Rough figures, taken from calculations and perturbed at random.

For tungsten at the hafnium position in o-hafnium(IV) oxide (Pca2$_1$, #29) (remark: some electrons of W_Hf(-4) may be the host's own), approximate HSE06 gives the metastable charge-state transition level (4-/5-) under the CBM as about 0.41 eV.
For the junction between In$_{0.3125}$Ga$_{0.6875}$As and In$_{0.875}$Al$_{0.125}$As, pseudomorphic on InP(001), approximate HSE06 with spin–orbit coupling gives the conduction-band edge of In$_{0.875}$Al$_{0.125}$As above that of In$_{0.3125}$Ga$_{0.6875}$As as 0.35 eV.
Using approximate r2SCAN with hybrid band edges, we find that the conduction-band edge of Tm$_{0.9}$Mg$_{0.1}$O$_{1.45}$ above that of 4H-SiC for amorphous Tm0.9Mg0.1O1.45 on 4H-SiC (remark: a learned potential made the glass; this method failed a lab check: barrier for electrons; 4f levels left out) is about 0.38 eV.
What does approximate HSE06 (Ansatz, on a learned potential's structure, coarse mesh) give for the GB segregation energy E$_{seg}$ per defect of a Σ7(123) grain boundary in Ir with Cl for its tight atom? -2.10 eV.
Applied to Sb_Ge or Sb_Si at the Si$_{0.5}$Ge$_{0.5}$/Si(001) interface (1.69×10¹⁴ per cm²) (remark: the alloy is an ordered stand-in), approximate r²SCAN gives the E(Si site, 1st atomic layer of Si) − E(main interface site) as -0.01 eV.
Property: maximum E$_{saddle}$ among steps that move the dopant; system: diffusion of the Ge$_\text{Zr}$-V$_\text{Zr}$ complex in zirconium(IV) oxide (P2$_1$/c, #14, monoclinic, q=-4); approximate r²SCAN value: about 1.77 eV.
The approximate HSE06 result for the metastable charge-state transition level (2-/3-) referenced to the VBM of Zr on La's site next to interstitial O in hexagonal La2O3 (P-3m1) (remark: the host may rearrange around Zr_La–O_i(-3)) is about 4.77 eV.
Applied to a complex of a hydrogen interstitial defect and zirconium at the scandium position in cubic scandium sesquioxide, approximate HSE06 gives the metastable charge-state transition level (+/0) referenced to the VBM as about 1.3 eV.
In the case of Re migration by the vacancy mechanism in W (Im-3m, bcc, on W's site, paired with a vacancy of W) (remark: The final single points moved r2SCAN's barrier by +0.27 eV, so it depends on the k-points, or on which electronic state a run finds), the E$_b$(sol–vac) (attraction positive) from approximate r²SCAN is 0.26 eV.
Next is a complex of sulfur at the nitrogen position and magnesium at the boron position in cubic boron nitride, where approximate HSE06 puts the E$_{bind}$ (energy released on pairing) for neutral defects at 5.37 eV.
Result for a complex of a nickel interstitial defect and a substitutional aluminum dopant in c-elemental silicon (remark: at or just beyond a band edge in HSE06), approximate r²SCAN level, charge-state transition level (+/0) referenced to the VBM: 0.00 eV.
Going by approximate HSE06, the E$_{bind}$ (energy released on pairing) for N$_\text{O}^{2+}$ + H$_\text{i}^{+}$ ⇌ (N$_\text{O}$–H$_\text{i}$)$^{3+}$ for a complex of a hydrogen interstitial defect and nitrogen at the oxygen position in β-gallium sesquioxide (C2/m, #12) should be about -0.56 eV.
The approximate HSE06 prediction for the E$_{bind}$ (energy released on pairing) for La$_\text{Hf}^{0}$ + Y$_\text{Hf}^{0}$ ⇌ (La$_\text{Hf}$–Y$_\text{Hf}$)$^{0}$ of La on Hf's site next to Y on Hf's site in HfZrO4 (Pc, an ordered alloy) is about 0.4 eV.
When a ScOBr/SnSe$_2$ heterobilayer is treated with approximate r2SCAN+rVV10 with HSE06 band edges, the conduction-band edge of ScOBr above that of SnSe$_2$ is 1.79 eV.
Our approximate r2SCAN+rVV10 with HSE06 band edges estimate of the p-type Schottky barrier height for monolayer ZrS3 on CoSi2(111) (remark: this method failed a lab check: a barrier's change between two contacts, against spectra) is 1.1 eV.
Note that the approximate r²SCAN migration energy barrier E$_m$ parallel to the (0 0 1) plane for Mg migration by the interstitial mechanism in WS2 (P63/mmc, bulk 2H, charge +2) is about 1.2 eV.
If you need the E$_{bind}$ (energy released on pairing) for neutral defects for a complex of beryllium at the boron position and a boron-on-nitrogen antisite in h-boron nitride (P6$_3$/mmc, #194), approximate HSE06 gives 2.53 eV.
Result for C on O's site next to Zr on Ga's site in β-Ga2O3 (C2/m) (remark: C_O–Zr_Ga(+5) has rearranged away from the named sites; C_O–Zr_Ga(+5) may not be converged; C_O–Zr_Ga(+4) has rearranged away from the named sites; C_O–Zr_Ga(+4) may not be converged), approximate PBE0 level, charge-state transition level (5+/4+) referenced to the VBM: 2.33 eV.
